Estimates for ideal, clean interfaces

surrogate r2SCAN+rVV10 gives cubic PbTiO3(110) with a cubic FeNi3(110) overlayer (remark: this method failed a lab check: work of separation) an ideal work of separation (W_sep) of 1.9 J/m^2.
surrogate r2SCAN+rVV10 predicts that cubic Ge(110) with a cubic AgBr(110) overlayer has an ideal work of separation (W_sep) of 1.1 J/m^2.
surrogate r2SCAN+rVV10 gives hexagonal La(0001) with a hexagonal Ru(10-11) overlayer an ideal work of separation (W_sep) of 4 J/m^2.
surrogate r2SCAN+rVV10 predicts that I-42d CdGeAs2(110) on F-43m CdS(110) has an ideal work of separation (W_sep) of 1.1 J/m^2.
surrogate r2SCAN+rVV10 predicts that Pm-3m TbMg(100) on Pna21 ZnCl2(100) (remark: this method failed a lab check: work of separation) has an ideal work of separation (W_sep) of 2.1 J/m^2.
surrogate r2SCAN+rVV10 predicts that tetragonal ZrH2(101) with a hexagonal YCu5(10-10) overlayer has an ideal work of separation (W_sep) of 2.3 J/m^2.
surrogate r2SCAN+rVV10 gives orthorhombic IrGe(011) with a bcc V(100) overlayer an ideal work of separation (W_sep) of 4.5 J/m^2.
surrogate r2SCAN+rVV10 gives RuAl(110) on Li2CO3(001) (zabuyelite structure) (remark: this method failed a lab check: a work of adhesion's change between two substrates) a separation work of 0.4 J/m^2.
surrogate r2SCAN+rVV10 gives orthorhombic KO(110) with a bcc Li(100) overlayer (remark: this method failed a lab check: work of separation) an ideal work of separation (W_sep) of 0.7 J/m^2.
surrogate r2SCAN+rVV10 gives Pm-3m ZrRh3(111) on Pm-3m ScPt3(111) an ideal work of separation (W_sep) of 4.9 J/m^2.
surrogate r2SCAN+rVV10 gives cubic Na2Se(111) with a trigonal La2O2Se(01-11) overlayer an ideal work of separation (W_sep) of 0.4 J/m^2.
surrogate r2SCAN+rVV10 gives rhombohedral Ti8C5(01-15) with a hexagonal NiAs(10-11) overlayer an ideal work of separation (W_sep) of 3.5 J/m^2.
surrogate r2SCAN+rVV10 predicts that Fd-3m YIr2(100) on P-3m1 Sm2O2S(01-11) (remark: this method failed a lab check: work of separation) has an ideal work of separation (W_sep) of 1.6 J/m^2.
surrogate r2SCAN+rVV10 gives I41md NbAs(101) on I4/mmm Pa(101) an ideal work of separation (W_sep) of 3.6 J/m^2.
surrogate r2SCAN+rVV10 gives orthorhombic SrSi6N8(010) with a cubic Fe4N(111) overlayer (remark: this method failed a lab check: work of separation) an ideal work of separation (W_sep) of 3.2 J/m^2.
surrogate r2SCAN+rVV10 gives rhombohedral TlBiS2(10-14) with an orthorhombic V2MoO8(010) overlayer an ideal work of separation (W_sep) of 0.6 J/m^2.